formula, symmetry, theory, ΔE_f [eV/atom]
VZnAl, P4/nmm, ML-PBEsol, -0.19